{"formula": "FrSrCrCl6", "sg": "C2, monoclinic", "xc": "ML-r²SCAN+U+rVV10 shifted to the HSE06 gap", "estimated E_onset − Eg [eV]": 0.09}
{"formula": "Zn3CdGeSe4O3", "sg": "P21/c, monoclinic", "xc": "ML-r²SCAN+rVV10 shifted to the HSE06 gap", "estimated E_onset − Eg [eV]": 0.16}